In place of calculations or measurements, all entries below give a machine-learned model's estimate of what the named method would yield. Some random noise has been added.

Using surrogate HSE06 hybrid DFT, we find that the sequential binding energy (energy with which the preformed neutral cluster holds one further neutral interstitial) for the Nb interstitial held at a vacant site bordered by one Se in substitutional positions in diamond cubic silicon is 3.04 eV.
The E_bind (energy released on pairing) for neutral defects for F incorporated on the N sublattice adjacent to Sb incorporated on the N sublattice (F_N–Sb_N) in h-boron nitride, according to surrogate HSE06 hybrid DFT, is 1.94 eV.
With surrogate r2SCAN meta-GGA, the segregation energy (energy change on moving the dopant from inside the semiconductor to its most stable interface site) for substitutional Mg in the interfacial region of ZrGe (FeB type)/Si(100) (remark: an idealized interface) is -2.7 eV.
For reference, the surrogate HSE06 hybrid DFT overall binding energy for a vacant site bordered by one Se and two Sn in substitutional positions in Ge (remark: all defects neutral) is 3.5 eV.
When the interface between Sn(100) and ZrO2(001) (tetragonal zirconia structure) containing O at 12.0 atoms per nm² (remark: not checked against measurements) is treated with surrogate r2SCAN meta-GGA, the relaxed interfacial work of separation is 0.57 J m-2.
Using surrogate HSE06 hybrid DFT, we find that the binding energy (positive means attraction) for neutral pair from neutral constituents for Auᵢ–Fᵢ in diamond-cubic germanium is 1.5 eV.
The surrogate r2SCAN meta-GGA relaxed work of adhesion for the Ir(001)-on-TiO2-ended BaTiO3(001) (cubic perovskite structure) interface carrying 3.2 atoms of Zr per square nanometre (remark: not checked against measurements) is about 2.28 J m-2.
For the (Niᵢ + Niᵢ) complex in corundum (Al₂O₃), the pair binding energy (energy released on pairing) for neutral pair from neutral constituents expected from surrogate HSE06 hybrid DFT is 1.1 eV.
For Au(001) bonded to ZrSiO4(101) (zircon structure) with 9.1 H atoms per square nanometre in between (remark: not checked against measurements), the impurity-modified work of separation at the surrogate r2SCAN meta-GGA level of theory is 0.3 J m-2.
For the relaxed work of separation for the Pt(111)/LaInO3(001) (orthorhombic perovskite structure) boundary decorated with 7.2 N atoms per square nanometre (remark: this method failed a lab check: a work of adhesion's change between two substrates), the surrogate r2SCAN+rVV10 value is 0.5 J m-2.
For the bulk-to-interface transfer energy (dopant energy at the best interface site minus that in the semiconductor) for Fe at an interstitial site located at the Ge(110)/Mo boundary (remark: an idealized interface), the surrogate r2SCAN meta-GGA value is -3.47 eV.
Entry for the Ru_i defect held at a complex of one vacancy and one In on adjoining lattice sites in silicon (Si): surrogate HSE06 hybrid DFT interstitial detachment energy (cost of moving the added interstitial far from the cluster, all species neutral) = 3.31 eV.
The surrogate r2SCAN meta-GGA prediction for the relaxed film-substrate work of separation of a film of RuAl(110) on LaScO3(001) (orthorhombic perovskite structure) with F impurities at 3.2e14 cm⁻² at the interface (remark: not checked against measurements) is 1.5 J m-2.
Surrogate HSE06 hybrid DFT puts the binding energy (positive if they attract) (between neutral defects) for Ba at a substitutional site complexed with W at a substitutional site in Si at 2.5 eV.
For CuTe (relaxed from COD 1526237) on Si(110) with an extra Mo atom between lattice sites at the interface (remark: an idealized interface), the interface segregation energy (lowest-energy interface site minus semiconductor bulk site) expected from surrogate r2SCAN meta-GGA is -1.8 eV.
Our surrogate r2SCAN meta-GGA estimate of the bulk-to-interface segregation energy for N on a host lattice site at the Ge(100) face beneath a layer of La3Se4 (remark: an idealized interface) is about -2.83 eV.
The surrogate r2SCAN meta-GGA functional places the dopant segregation energy (best interface site relative to the semiconductor interior, negative if the interface is preferred) for Co at an interstitial site at the plane of contact between Ta3Sn and Si(110) (remark: an idealized interface) at about -3.2 eV.
What does surrogate HSE06 hybrid DFT give for the binding energy (positive if they attract) (between neutral defects) of Ge on Si's site next to Y on Si's site in diamond cubic Si (Fd-3m)? 0.0 eV.
